crystal & space group & functional & ħω_p [eV] \\
\hline
La3Ni3Bi4 & I-43d & ML-r2SCAN & 1.68 \\
Ni3Pt2 & R-3m & ML-r2SCAN & 6.56 \\
BaBeSb2Pt3 & Cmmm & ML-r2SCAN+rVV10 & 4.05 \\
La2MnV6Hg4Mo5 & Immm & ML-r2SCAN & 2.33 \\
YbPd2Ni2 & I4/mmm & ML-r2SCAN & 3.70 \\
Ag2Zn2Ga & C2/c & ML-r2SCAN & 7.14 \\
Hf4RhAu & P4/mmm & ML-r2SCAN & 3.80 \\
Fe15Ge4B8Ru5Au8 & P-4m2 & ML-r2SCAN & 2.71 \\